Estimated by a model fitted to DFT

estimated r²SCAN+rVV10 predicts that orthorhombic ZrSi(010) with a cubic FeCo(110) overlayer has a work of separation of 3.89 J/m².

estimated r²SCAN+rVV10 gives P-3m1 SnSe2(0001) on Cmc21 Ag2GeS3(010) a work of separation of 0.31 J/m².

estimated r²SCAN+rVV10 predicts that cubic RuAl(100) with an orthorhombic Zr3AlN(021) overlayer has a work of separation of 6.07 J/m².

estimated r²SCAN+rVV10 predicts that hexagonal MoP(10-11) with a hexagonal NdGa2(10-11) overlayer has a work of separation of 2.83 J/m².

estimated r²SCAN+rVV10 predicts that orthorhombic CaSnO3(100) with an orthorhombic CsS(011) overlayer has a work of separation of 0.51 J/m².

estimated r²SCAN+rVV10 gives P4/mbm V3B2(110) on P63/mmc Zr(0001) a work of separation of 4.97 J/m².

estimated r²SCAN+rVV10 predicts that P4/mmm Ba2Nb5O9(001) on F-43m GaAs(100) (remark: this method failed a lab check: work of separation) has a work of separation of 1.25 J/m².

estimated r²SCAN+rVV10 gives hexagonal MgB2(0001) with a trigonal TiSe2(0001) overlayer a work of separation of 1.39 J/m².

estimated r²SCAN+rVV10 gives cubic YH2(111) with an anti-ThCr2Si2-type La2BiO2(103) overlayer a work of separation of 1.06 J/m².

estimated r²SCAN+rVV10 gives rhombohedral KYS2(10-14) with an orthorhombic LaAsTe(001) overlayer a work of separation of 0.72 J/m².

estimated r²SCAN+rVV10 predicts that t-HfO2(101) with a cubic LaMg2(111) overlayer (remark: this method failed a lab check: work of separation) has a work of separation of 1.47 J/m².

estimated r²SCAN+rVV10 gives cubic ZrN(100) with a Co2Si-type Ni2Ge(100) overlayer a work of separation of 2.55 J/m².